{"compound": "Tl3BiO4", "space_group": "P-1, #2", "method": "ML-DFT (r2SCAN)", "hole DOS mass mdh [m_0]": 2.47}
{"compound": "Sr5LiNb4O16", "space_group": "Pm", "method": "ML-DFT (r2SCAN)", "hole DOS mass mdh [m_0]": 4.8}
{"compound": "Fr3CsCd4Pb4Cl20", "space_group": "P1, #1", "method": "ML-DFT (r2SCAN)", "hole DOS mass mdh [m_0]": 2.58}
{"compound": "Mg2GaSbO6", "space_group": "P21/c", "method": "ML-DFT (r2SCAN)", "hole DOS mass mdh [m_0]": 7.2}
{"compound": "NaScTeS", "space_group": "R3m, #160", "method": "ML-DFT (r2SCAN)", "hole DOS mass mdh [m_0]": 1.13}
{"compound": "W18ReS35", "space_group": "P3m1, #156", "method": "ML-DFT (r2SCAN)", "hole DOS mass mdh [m_0]": 1.48}
{"compound": "Ca2Te2ClO8", "space_group": "P21/c, #14", "method": "ML-DFT (r2SCAN)", "hole DOS mass mdh [m_0]": 10.1}
{"compound": "In2ZrF6", "space_group": "P-3m1", "method": "ML-DFT (r2SCAN)", "hole DOS mass mdh [m_0]": 1.81}